Rough figures, taken from calculations and perturbed at random

{"formula": "monoclinic ZrO2", "case": "Nb on Zr's site next to Si on Zr's site", "xc": "approximate HSE06", "remark": "some electrons of Si_Zr(-2) may be the host's own", "defect-pair binding energy for Nb_Zr(-1) + Si_Zr(-2) → Nb_Zr–Si_Zr(-3) [eV]": -0.33}
{"formula": "α-Al2O3", "case": "complex of Ca substituting for Al and a Ca atom occupying an Al site", "xc": "approximate HSE06", "remark": "the host may rearrange around Ca_Al–Ca_Al(+2)", "complex binding energy, Ca_Al(+1) + Ca_Al(+1) → Ca_Al–Ca_Al(+2) [eV]": 0.83}